A fitted model's guesses for known or invented materials (not calculations)

Calculations on Al3Ag on amorphous HfO2 with ML-r2SCAN (remark: a learned potential made the glass) yield a work of separation with slabs frozen at the interface geometry of 1.94 J/m². Calculations on Ba0.5Sr0.5Hf0.25Ti0.75O3/KTaO3 on Ca0.5Pb0.5Hf0.25Sn0.75O3(001) with an ML model of a dielectric-dependent hybrid with spin–orbit coupling (remark: this method failed a lab check) yield a VBO (Ba0.5Sr0.5Hf0.25Ti0.75O3 − KTaO3) of 0.17 eV. With ML-r2SCAN, we obtain for Ba7Mg7Si7SnPbS30 in #143 (remark: without LO-TO splitting) a highest optical phonon frequency at Γ of 586 cm⁻¹. With ML-r2SCAN+rVV10, we obtain for I4/mcm CoSn2(101) on Fm-3m Cu(110), fit 3 (remark: this method failed a lab check) an interface separation energy of 2.34 J/m².